# Values estimated by a neural network for possibly hypothetical materials (not simulated directly)

We ran ML-r²SCAN+rVV10 on Cd₂₅Te₅Se₁₂O₈ [R3m, No. 160] and found that its N(E_F) is 0.0244 per eV per atom.
When AgAuIn₂Se₄ [I4̄2m, No. 121] is calculated with ML-r²SCAN+rVV10, the elastic stiffness C33 is 72 GPa.
We ran ML-DD-r²SCANH with spin-orbit coupling on Rb₃Ga₅SiAs₃S₆ [C2/c, No. 15] and found that its excess of the smallest direct bandgap over the fundamental bandgap at the DD-r2SCANH level is 0.097 eV.
When Er2Be4Zn2Rh7 [I4/mmm] is calculated with ML-DFT-r2SCAN, the ε″ (interband, 1.25 eV) is 24.2.
We ran ML-DFT-r2SCAN on the (111) surface plane of Dy₂TaO₆ [Fdd2, No. 43] (from the bulk band edges) (remark: 4f levels left out) and found that its CBM depth below vacuum is 5.74 eV.
When C₄H₃IO₄ [P1, No. 1] is calculated with ML-r²SCAN+SOC, the spin-splitting energy ΔE (VB) is 19.55 meV.
We ran ML-r²SCAN and HSE06 on Na2Mo2O7 [P-1] and found that its ionic dielectric constant ε_ion is 6.1.
When ZnS2O5 [Pbcn] is calculated with ML-DFT-r2SCAN, the polaron effective mass m*_p (electron) is 3.96 m_e.
We ran ML-r²SCAN+rVV10 on SrCu2Bi2O [P4/mmm] and found that its largest site-resolved magnetic moment is 0.141 μB.
When Y₂OsSe [Cmcm, No. 63] is calculated with ML-r²SCAN+rVV10, the ε″ (interband, 3 eV) is 10.3.
We ran ML-DFT-r2SCAN on K₂Zr₁₄Ru₇Au [I4/mmm, No. 139] and found that its total magnetic moment per atom is 0.001 μB/atom.
When tungsten(VI) oxytetrabromide [I4, No. 79] is calculated with ML-r²SCAN+rVV10, the elastic modulus is 32.5 GPa.